# Neural-network predictions for known or invented materials (not calculations)

[ML-r²SCAN] monoclinic SrCaSn(PO4)2 (P21/m): cohesive energy with SOC = 5.57 eV atom⁻¹
[ML-r²SCAN] tetragonal Zr2NiGa9 (P4/mmm): imaginary part of the dielectric function at 633 nm = 28.2